Machine-learning estimates, not calculations

Crystal  System  Theory  Remark  Result
monoclinic HfO2  W_Hf-Li_i complex  ML-HSE06  shallow levels aren't counted  (0/-2) level measured from the valence band maximum 5.14 eV
α-Al2O3  Ca replacing an Al atom paired with Fe at an Al site  estimated HSE06  shallow levels aren't counted  transition level above valence band (0/-1) 1.76 eV